Machine-learning estimates, not calculations

orthorhombic Y3Ge5(011)/cubic NaCl(100) | ML-estimated r2SCAN+rVV10 (remark: this method failed a lab check: work of separation) | work of separation: 0.56 J/m2
P21/m NbSe3(001) on Im-3m V(110) | ML-estimated r2SCAN+rVV10 | work of separation: 3.2 J/m2
orthorhombic PtF4(100)/rhombohedral ZnSnF6(01-12) | ML-estimated r2SCAN+rVV10 | work of separation: 1.02 J/m2
AlB2-type ThNi2(10-10)/chalcopyrite CuInTe2(001) | ML-estimated r2SCAN+rVV10 (remark: this method failed a lab check: work of separation) | work of separation: 2.41 J/m2
Im-3m Ta(110) on R-3c LaCuO3(01-12) | ML-estimated r2SCAN+rVV10 | work of separation: 7.68 J/m2
tetragonal CaO2(001)/orthorhombic Ca2SiO4(100) | ML-estimated r2SCAN+rVV10 | work of separation: 0.69 J/m2
rhombohedral LiPb(11-20)/hexagonal Ti(10-10) | ML-estimated r2SCAN+rVV10 | work of separation: 2.16 J/m2
cubic SrO(100)/cubic ZnAl2O4(100) | ML-estimated r2SCAN+rVV10 | work of separation: 1.48 J/m2
S-terminated Ti2SC(0001) with a CuPd(110) overlayer | ML-estimated r2SCAN+rVV10 (remark: this method has passed no lab check, and failed one on pairs that react) | work of separation: 1.92 J/m2
Cmcm NiB(010) on R-3m B13C2(01-15) | ML-estimated r2SCAN+rVV10 | work of separation: 2.64 J/m2
tetragonal Cr5B3(101)/cubic ZnSe(100) | ML-estimated r2SCAN+rVV10 (remark: this method failed a lab check: work of separation) | work of separation: 2.46 J/m2
I4/mcm V5Si3(110) on F-43m TbNiSb(110) | ML-estimated r2SCAN+rVV10 (remark: this method failed a lab check: work of separation) | work of separation: 2.94 J/m2